{"formula": "hafnium oxide–largely disordered Ru3Sr interface", "xc": "ML-r²SCAN", "remark": "a learned potential made the glass", "rigid work of separation [J m-2]": 3.3}
{"formula": "hafnium oxide–Sr3Nb interface", "xc": "ML-r²SCAN", "remark": "a learned potential made the glass", "rigid work of separation [J m-2]": 2.7}
{"formula": "zirconia–crystalline Nb3HfC4 interface, with 2 interfacial O atoms per nm²", "xc": "ML-r²SCAN", "remark": "a learned potential made the glass", "rigid work of separation [J m-2]": 3.9}
{"formula": "hafnium oxide–La3Ir interface, with 7 interfacial O atoms per nm²", "xc": "ML-r²SCAN", "remark": "a learned potential made the glass", "rigid work of separation [J m-2]": 3.3}